Crystal & Space group & Method & Predicted E$_{gap}$ [eV] \\
\hline
cubic Li2 Ru3 Sn5 & I-43m & ML-HSE06 & 0.1 \\
monoclinic Al9 Ca2 Pt3 & Pm & ML-HSE06 & 0.0 \\
monoclinic Fr2 S4 Si1 & C2/m & ML-HSE06 & 3.6 \\
tetragonal Ag3 Al4 Au1 Ni8 Se16 & I-42m & ML-HSE06 & 1.1 \\
monoclinic Cu11 Eu1 Ge1 O16 P3 & Cm & ML-HSE06 & 0.5 \\
ThZnAsN & P213 & ML-HSE06 & 1.6 \\
tetragonal Br3 Ce1 Ir3 Mn2 Si6 & I-4m2 & ML-HSE06 & 0.1 \\
monoclinic B1 F5 Li2 & C2/c & ML-HSE06 & 10.3 \\
monoclinic Cd6 Ni5 O15 & P2$_1$ & ML-HSE06 & 1.8 \\
orthorhombic Cr2 Ga1 Mo1 & Ama2 & ML-HSE06 & 0.0 \\
rhombohedral S1 Te1 Th1 & R-3 & ML-GW (G0W0@HSE06) & 2.2 \\
orthorhombic Li5 Mg1 Sb2 Se4 Tl1 & Imm2 & ML-HSE06 & 0.9 \\
triclinic K1 O5 P1 Pb1 & P-1 & ML-HSE06 & 3.2 \\
monoclinic C$_6$H$_9$ClINO & P2$_1$/c & ML-GW (G0W0@r2SCAN) & 5.4 \\
monoclinic Se8 Si1 V4 & C2/m & ML-HSE06 & 0.2 \\
trigonal S2 Te1 Tl6 & P31m & ML-HSE06+D3 & 1.1 \\